Properties predicted by machine learning for possibly hypothetical materials (not first-principles results).

ML-r2SCAN run on Sr5Ge3 on an AlGaAs2(001) substrate finished: interface energy = -0.7 J/m^2
ML-r2SCAN run on LuSi on an AlGaN2(000-1) substrate finished: interface energy = 0.2 J/m^2
ML-r2SCAN run on Zn5Hf (Cmmm) finished: intraband plasma frequency = 5.5 eV
ML-r2SCAN run on crystalline V3Ti on amorphous Al2O3 with 2 O/nm² between them (remark: a learned potential made the glass) finished: work per unit area to separate the interface without relaxation = 3.2 J/m^2
an ML model of a dielectric-dependent hybrid+SOC run on junction between β-Al1.25In0.25Ga0.5O3 and β-(Al0.75Ga0.25)2O3 grown on β-Al1.5Ga0.5O3(010) (remark: this method failed a lab check) finished: conduction band discontinuity ΔEc (positive if higher in the second layer) = 0.9 eV
ML-r²SCAN+rVV10 with HSE06 band edges run on I-42d AgAlSe2(101) with a P213 OsSi(100) overlayer, coincidence cell 2 finished: valence band discontinuity ΔEv (positive if higher in the film) = 1.0 eV
ML-HSE06 run on ErCuGe2O6Br (P21/c) (remark: 4f levels left out) finished: estimated E_gap = 3.5 eV
ML-r2SCAN run on crystalline Ta3TiN4 deposited on a-HfSiO4 (remark: a learned potential made the glass; this method failed a lab check) finished: Φm,eff = 5.1 eV
ML-r2SCAN run on Co3FeLa4Si16 (P4/m) finished: intraband plasma frequency = 2.0 eV
ML-r2SCAN run on CaAl2Ta2O9 (Cc), (011) surface finished: surface energy σ = 1.4 J/m^2
ML-r²SCAN+rVV10 with HSE06 band edges run on CuPd(110) on ZnF2(110) (rutile structure) finished: n-type Schottky barrier = 1.7 eV
ML-r2SCAN run on Au3SrMg (Cmcm) finished: shear modulus = 21 GPa